Ba5Ca4SbAs5 (P4bm) was studied in ML-r²SCAN+rVV10 (remark: without LO-TO splitting), where its highest phonon wavenumber at q = 0 (without LO–TO splitting) equals 233 1/cm.
Mg4Se3S (Pmn21) was studied in ML-r2SCAN meta-GGA (remark: without LO-TO splitting), where its highest phonon wavenumber at q = 0 (without LO–TO splitting) equals 340 1/cm.
Within ML-r²SCAN+U, K2UWO6 (I4/mmm) (remark: without LO-TO splitting) is found to have a highest phonon wavenumber at q = 0 (without LO–TO splitting) of 821 1/cm.
F₆Li₂O₁₆SnW₄Zn₄ (C2/m, No. 12) was studied in ML-r²SCANh (remark: without LO-TO splitting), where its highest phonon wavenumber at q = 0 (without LO–TO splitting) equals 955 1/cm.
Within ML-r2SCAN meta-GGA, Ba₂LiMnN₄Zn (P1, No. 1) (remark: without LO-TO splitting) is found to have a highest phonon wavenumber at q = 0 (without LO–TO splitting) of 783 1/cm.
Mg₂O₈P₂Sr (R-3, No. 148) was studied in ML-HSE06 hybrid DFT (remark: without LO-TO splitting), where its highest phonon wavenumber at q = 0 (without LO–TO splitting) equals 1143 1/cm.
Within ML-r2SCAN meta-GGA, Sr5Be10Sc4O21 (R3m) (remark: without LO-TO splitting) is found to have a highest phonon wavenumber at q = 0 (without LO–TO splitting) of 1040 1/cm.
bismuth sulfide (R-3c, No. 167) was studied in ML-r²SCAN+rVV10 (remark: without LO-TO splitting), where its highest phonon wavenumber at q = 0 (without LO–TO splitting) equals 283 1/cm.
Be6MoO6(InO3)2 (Cmcm) was studied in ML-r²SCAN+rVV10 (remark: without LO-TO splitting), where its highest phonon wavenumber at q = 0 (without LO–TO splitting) equals 1056 1/cm.
B₉Cr₂Th₂ (Pnnm, No. 58) was studied in ML-r2SCAN meta-GGA (remark: without LO-TO splitting), where its highest phonon wavenumber at q = 0 (without LO–TO splitting) equals 966 1/cm.
Within ML-r²SCAN+U, BaYAsO4 (Pnma) (remark: without LO-TO splitting) is found to have a highest phonon wavenumber at q = 0 (without LO–TO splitting) of 770 1/cm.
Within ML-r2SCAN meta-GGA, Ba2InTaO6 (P21/c) (remark: without LO-TO splitting) is found to have a highest phonon wavenumber at q = 0 (without LO–TO splitting) of 820 1/cm.
Hf6TeO14 (P-1) was studied in ML-HSE06 hybrid DFT (remark: without LO-TO splitting), where its highest phonon wavenumber at q = 0 (without LO–TO splitting) equals 821 1/cm.
Cu₂LaO₇Sr₂ (I4/mmm, No. 139) was studied in ML-r2SCAN meta-GGA (remark: without LO-TO splitting), where its highest phonon wavenumber at q = 0 (without LO–TO splitting) equals 570 1/cm.
Within ML-r²SCAN+U, AlBi₂FeO₆ (R3, No. 146) (remark: without LO-TO splitting) is found to have a highest phonon wavenumber at q = 0 (without LO–TO splitting) of 699 1/cm.
Within ML-r2SCAN meta-GGA, Ga4Re2O (Fd-3m) (remark: without LO-TO splitting) is found to have a highest phonon wavenumber at q = 0 (without LO–TO splitting) of 441 1/cm.
Ba₃Lu₂O₅Se (P4/mmm, No. 123) was studied in ML-r2SCAN meta-GGA (remark: without LO-TO splitting), where its highest phonon wavenumber at q = 0 (without LO–TO splitting) equals 714 1/cm.
O₉P₃Sn (P-1, No. 2) was studied in ML-r2SCAN meta-GGA (remark: without LO-TO splitting), where its highest phonon wavenumber at q = 0 (without LO–TO splitting) equals 1325 1/cm.
barium hexafluorostannate (Cmme, No. 67) was studied in ML-r2SCAN meta-GGA (remark: without LO-TO splitting), where its highest phonon wavenumber at q = 0 (without LO–TO splitting) equals 594 1/cm.
O₄SrTi₃ (P2₁, No. 4) was studied in ML-r²SCAN+U (remark: without LO-TO splitting), where its highest phonon wavenumber at q = 0 (without LO–TO splitting) equals 622 1/cm.
Within ML-r2SCAN meta-GGA, Cs2GdHf7AsO18 (C2/m) (remark: without LO-TO splitting) is found to have a highest phonon wavenumber at q = 0 (without LO–TO splitting) of 839 1/cm.
In₃La₇O₂₄Si₃V₃ (P1, No. 1) was studied in ML-r²SCAN+U (remark: without LO-TO splitting), where its highest phonon wavenumber at q = 0 (without LO–TO splitting) equals 910 1/cm.
Within ML-r2SCAN meta-GGA, AsN₃Sr (C2/m, No. 12) (remark: without LO-TO splitting) is found to have a highest phonon wavenumber at q = 0 (without LO–TO splitting) of 1893 1/cm.
Within ML-PBE0, O₆SrTiZnZr (P4mm, No. 99) (remark: without LO-TO splitting) is found to have a highest phonon wavenumber at q = 0 (without LO–TO splitting) of 813 1/cm.